Machine-learning estimates, not calculations

## ordered Hf₀.₅Zr₀.₅O₂ [No. 7], Li–Ba defect pair (Liᵢ–Ba_Hf), an ordered alloy
surrogate hybrid DFT (HSE06) results
binding energy of the complex (Ba_Hf⁻² + Liᵢ⁺¹ → (Ba_Hf–Liᵢ)⁻¹, energy cost of separating the pair): 0.55 eV

## Ge-I, Cl–B defect pair (Clᵢ–B_Ge)
ML-estimated hybrid DFT (HSE06) results
binding energy of the complex (neutral defects, energy cost of separating the pair): 1.3 eV

## θ-Al₂O₃, P–P defect pair (PAl–PAl)
ML-predicted hybrid DFT (HSE06) results
binding energy of the complex (P_Al⁰ + P_Al⁺² → (P_Al–P_Al)⁺², energy cost of separating the pair): 0.95 eV

## 4H-SiC, Hf–Ga defect pair (HfC–GaSi)
ML-hybrid DFT (HSE06) results
binding energy of the complex (n-type limit, EF = Ec, energy cost of separating the pair): 0.04 eV

## c-BN, Sb–C defect pair (SbB–CN)
ML-hybrid DFT (HSE06) results
binding energy of the complex (C_N⁻¹ + Sb_B⁰ → (C_N–Sb_B)⁻¹, energy cost of separating the pair): 0.77 eV

## 2H-WSe2 [P63/mmc], Al on W's site next to Re on W's site
ML-hybrid DFT (HSE06) results
remark: shallow levels aren't counted
transition level ε(-1/-2) measured from the VBM: 0.64 eV

## In2O3 [Ia-3], Bi migration by the interstitial mechanism, bixbyite, charge +1
surrogate DFT (r2SCAN) results
migration barrier: 1.49 eV

## monoclinic ZrO₂ [No. 14], Te–Ga defect pair (TeO–GaZr)
ML-predicted hybrid DFT (HSE06) results
binding energy of the complex (Ga_Zr⁻¹ + Te_O⁺⁶ → (Ga_Zr–Te_O)⁺⁵, energy cost of separating the pair): 3.09 eV